{"compound": "Ta4W5Mo4", "space_group": "C2/m", "method": "ML-r²SCAN", "hydrostatic bulk modulus [GPa]": 267}
{"compound": "monoclinic Sc7PuLi4O12", "space_group": "P2_1/m", "method": "ML-r²SCAN", "hydrostatic bulk modulus [GPa]": 139}
{"compound": "La2AlZn2", "space_group": "Cmmm", "method": "ML-r²SCAN", "hydrostatic bulk modulus [GPa]": 51}
{"compound": "tetragonal HgHoP2", "space_group": "P-42_1m", "method": "ML-r²SCAN+rVV10", "hydrostatic bulk modulus [GPa]": 79}
{"compound": "trigonal Mn8VHf3", "space_group": "P3m1", "method": "ML-r²SCAN", "hydrostatic bulk modulus [GPa]": 84}
{"compound": "La3Mn5Si14Pd12Ru6", "space_group": "Amm2", "method": "ML-r²SCAN", "hydrostatic bulk modulus [GPa]": 155}
{"compound": "rhombohedral Au2RhPt5Cr4Al", "space_group": "R-3", "method": "ML-r²SCAN", "hydrostatic bulk modulus [GPa]": 185}
{"compound": "monoclinic Mn3Ce2Ra4Te2O20", "space_group": "P2_1", "method": "ML-r²SCAN+U", "hydrostatic bulk modulus [GPa]": 94}
{"compound": "Y3TaC4", "space_group": "Pm-3m", "method": "ML-r²SCAN", "hydrostatic bulk modulus [GPa]": 169}
{"compound": "monoclinic BiRbP2O7", "space_group": "P2_1/c", "method": "ML-r²SCAN+U", "hydrostatic bulk modulus [GPa]": 39}
{"compound": "tetragonal Pt2RhSc4", "space_group": "I4mm", "method": "ML-r²SCAN", "hydrostatic bulk modulus [GPa]": 120}
{"compound": "orthorhombic ScCo3Se2", "space_group": "Immm", "method": "ML-r²SCAN+rVV10", "hydrostatic bulk modulus [GPa]": 68}
{"compound": "monoclinic Ti8H12CaN2O8", "space_group": "P2_1/c", "method": "ML-r²SCAN+rVV10", "hydrostatic bulk modulus [GPa]": 88}
{"compound": "monoclinic ZnHgS2", "space_group": "Cm", "method": "ML-r²SCAN+rVV10", "hydrostatic bulk modulus [GPa]": 68}
{"compound": "rhombohedral K2NiC2O6", "space_group": "R-3m", "method": "ML-r²SCAN", "hydrostatic bulk modulus [GPa]": 56}
{"compound": "Mg3Ga2ZrO8", "space_group": "P-3m1", "method": "ML-r²SCAN", "hydrostatic bulk modulus [GPa]": 136}